Values estimated by a neural network for materials that may not exist (not simulated directly):

Compound, Space group, Method, Mean electron effective mass [electron masses]
C11H18N2Sn, P-1, ML-r2SCAN+rVV10, 4.0
MnSc2Se2S2, P-1, "ML-HSE06 with spin-orbit coupling where it matters, over all directions", 0.72
CaMoO4 (calcium molybdate), Pbcn, ML-r²SCAN, 4.1
KBa2Nb3O10, Imm2, "ML-HSE06 with spin-orbit coupling where it matters, over all directions", 0.61